At the ML-DFT-r2SCAN level, the IrGa/β-Ga2O3 (100) interface shows an interface energy of 1.04 J/m².
At the ML-DFT-r2SCAN level, NiSi on GaN(000-1) shows an interface energy of 1.35 J/m².
According to ML-DFT-r2SCAN, the TiZn2/Si (111) interface, with segregated Li has an interface energy of 0.43 J/m².
According to ML-DFT-r2SCAN, Hf2Ga on GaSb(001) has an interface energy of 0.57 J/m².
According to ML-DFT-r2SCAN, the ScNi2Ga/6H-SiC (000-1) interface has an interface energy of 1.09 J/m².
According to ML-DFT-r2SCAN, the Er5Ga3/In2AsP (001) interface has an interface energy of -1.65 J/m².
According to ML-DFT-r2SCAN, TiIr on ZnTe(001) has an interface energy of 0.92 J/m².
According to ML-DFT-r2SCAN, Er3Si5 on GaN(10-10) has an interface energy of 0.12 J/m².